ML-r²SCAN predicts that a-Al58N42 (remark: a learned potential made the glass) has a density ρ of 2.88 g/cm³.

ML-r²SCAN predicts that Ba6Ge3Se4S6O2 (P2_1) has an estimated band-gap energy of 2.61 eV.

ML-HSE06 gives Cl on O's site in WMoO6 (Amm2) (remark: further charges may be stable) a charge-state transition level (0/+) referenced to the VBM of 2.44 eV.

ML-r²SCAN gives Pb on H-terminated diamond(111) an areal energy density of the interface of -0.66 J m⁻².

ML-r2SCAN+rVV10 predicts that Cr12H18N6S (C2/c) has a hole mass of 9.9 mₑ.

ML-r2SCAN+rVV10 gives NiTi4Te8 (C2/m) a ΔH_f of -0.74 eV/atom.

ML-r²SCAN gives the (130) surface of CeHf4N6 (Cmcm) a r²SCAN adsorption energy of CO of -1.62 eV.

ML-r²SCAN predicts that CaYO2Cl (C2/m) has a m_e* of 0.60 mₑ.